A fitted model's guesses for real and hypothetical materials

Calculations on TlTmGeS3 (P21/m) with ML-r²SCAN yield an enthalpy of formation of -1.24 eV atom⁻¹. With ML-r²SCAN, we obtain for Y3Mg7Ru (P63/mmc) an enthalpy of formation of -0.16 eV atom⁻¹.